Estimates, from a fitted model

For each compound: ML-estimated Debye temperature [kelvin]; ML-estimated enthalpy of formation [eV/at.]; ML-estimated elastic modulus [gigapascals]
LaSiAu = 260 -0.86 112
Mn2Pt = 332 -0.39 191
FeW = 385 0.05 311
EuO2Ir2 = 276 -1.38 176
Ca2NbMoO6 = 540 -2.93 200
BaAuB3 (#107) = 394 -0.33 181
ErFe6In6 (#139) = 297 -0.11 126
NaRhS2 = 349 -0.87 97
ScOAu = 310 -2.26 143
LuPt2 (F-43m) = 245 -1.01 210
K4Mn2As5 = 196 -0.51 30.1
LiTaSe2 (#194) = 293 -1.16 115
Eu2Si1.32Ga0.5O3.5N4.68 = 415 -1.83 134
Gd0.95Sc0.05 = 179 -0.08 55
W7V3 = 381 -0.06 319
TiW2 = 363 -0.02 265
BaFe2S2.8O0.2 = 250 -1.25 54
Ni5Se8 = 281 -0.32 94
ordered Sr0.5Ba0.5F3 = 280 -3.26 58
Nb4NiGe = 398 -0.33 262
LaCo3 = 220 -0.10 79
FeNi2Te2 = 205 -0.21 62
TiCoAs = 482 -0.81 242
Tl3Fe5O12 = 372 -1.39 138
La0.25Ce0.75Co2P2 = 454 -1.03 220
Al0.97Zn0.03 = 439 -0.04 83
Pb0.9Bi0.1 (#194) = 96.9 -0.03 26.8
Al2RbS = 278 -0.74 41.2
LaSb0.97Bi0.03 = 225 -1.35 79
Ta5Fe = 276 -0.05 223
Li11La12Au3O28 = 378 -2.82 134
Na2BaP4O12 = 402 -2.69 63